Estimates for ideal, clean interfaces

compound; theory; remark; ideal work of separation (W_sep) [J/m²]
P63/mmc Ti2AlN(0001) on R-3m NaTmS2(0001); surrogate r²SCAN+rVV10; this method failed a lab check: work of separation; 1.39
Cmcm NbB(010) on P4/mbm KAlF4(001); surrogate r²SCAN+rVV10; this method failed a lab check: work of separation; 0.15